A fitted model's guesses for real and hypothetical materials

crystal & space group & method & result \\
\hline
1L MoS$_2$ contacted by Rh(100) & - & ML-r2SCAN+rVV10 & rigid work of separation 1.91 J m⁻² \\
TePdPt & P3m1 & ML-DFT-r2SCAN & modulus of rigidity (G) 31.9 GPa \\